ML-HSE06 hybrid DFT predicts that orthorhombic Ca6BeTe6Se (space group Pbcn, No. 60) has a reflectivity below the band gap of 0.18.